Machine-learning estimates, not calculations

Pnma PtGe(001) on I-42d ZnGeAs2(100) by estimated r²SCAN+rVV10 (remark: this method failed a lab check: work of separation) => work of separation per unit area 1.52 J m-2
TiAl(101) on Ta2C(0001) (anti-CdI2 structure) by estimated r²SCAN+rVV10 (remark: this method has passed no lab check, and failed one on pairs that react) => interface separation energy 4.5 J m-2